amorphous (Ga0.71Y0.29)2O3; ML-HSE06 (remark: a learned potential made the glass); predicted gap with tail states: 4.43 eV
film of MoP on ZnO (0001); ML-r²SCAN with HSE06 band edges (remark: this method failed a lab check); electron barrier: -0.11 eV
Pbam PbZrO3 (001)/Fd-3m C (110) stack, fit 2; ML-r²SCAN+rVV10 with HSE06 band edges; valence offset (film less substrate): -0.51 eV
rhombohedral Ag2CsI2Br in R3, at 300 kelvin; ML-r2SCAN; isotopically pure lattice thermal conductivity: 0.240 W/(m K)